| Crystal | Symmetry | Functional | Refractive index at 589 nm (across c) |
|---|---|---|---|
| K3Nb2Cl9 | P63/m | ML-r²SCAN+U+rVV10 shifted to the HSE06 gap | 1.9 |